The numbers that follow are not calculations or measurements: all are machine-learned estimates of what the specified method would give. Some random noise has been added.

For the vacancy-molybdenum pair ($\mathrm{Va_{S}}$–$\mathrm{Mo_{W}}$) in 2H-tungsten disulfide, the binding energy E$_b$ (positive = bound) for neutral defects expected from ML-HSE06 is 0.52 eV.
For an overlayer of Cu3Au(111) on tetragonal zirconia-type ZrO2(101) with 10.3 atoms of boron per square nanometre at the buried interface (remark: not checked against measurements), the relaxed adhesion energy (work per area to split the interface, minimized over which surface keeps the impurity) expected from ML-r²SCAN is 1.1 J/m².
ML-HSE06 puts the binding energy (positive if they attract) (between neutral defects) for a complex of interstitial silver and interstitial sodium (Ag_{i}–Na_{i}) in 2H-WSe2 (P6_3/mmc) at 0.6 eV.
The ML-HSE06 Eb (neutral defects, positive = bound) for the Bᵢ–Cl_Te pair in cadmium telluride is about 1.2 eV.
When interstitial lithium paired with antimony on a lattice site in Ge (germanium) is treated with ML-HSE06, the E$_{b}$ (neutral pair from neutral constituents, energy cost of separating the pair) is 0.2 eV.
Based on ML-r²SCAN, the bulk-to-interface segregation energy for interstitial scandium at the Al (fcc)/SiGe(100) interface (remark: an idealized interface) is estimated at -2.5 eV.
ML-HSE06 | a vacancy decorated with two Mg and two In on adjacent substitutional sites in diamond cubic Si (remark: all defects neutral) | total binding energy | 6.9 eV
The table lists the ML-HSE06 binding energy E_b (positive = bound) for neutral defects for Nb on Si's site next to interstitial S in diamond cubic Si (Fd-3m) as 2.6 eV.
When substitutional Re complexed with substitutional Bi in Si is treated with ML-HSE06, the binding energy (positive if they attract) (between neutral defects) is 1.1 eV.
The ML-r2SCAN+rVV10 data give the work of separation (relaxed, with the impurity staying on whichever surface gives the lower energy) for an overlayer of Pt(111) on baddeleyite-type ZrO2(001) with 6.5e14 aluminum atoms per square centimetre at the buried interface (remark: this method failed a lab check: a work of adhesion's change between two substrates) as 2.2 J/m².
